Crystal  Functional  n-SBH [eV]
Cu(111) on top of CaMoO4(001)  ML-r²SCAN+rVV10 with HSE06 band edges  0.60
NiAl(110) on GeO2(0001) (quartz structure)  ML-r²SCAN+rVV10 with HSE06 band edges  0.53
Cd(0001) on top of corundum-structured Al2O3(11−20)  ML-r²SCAN+rVV10 with HSE06 band edges  2.55
Pd(111) on K-ended KMgF3(001) (cubic perovskite structure)  ML-r²SCAN+rVV10 with HSE06 band edges  5.92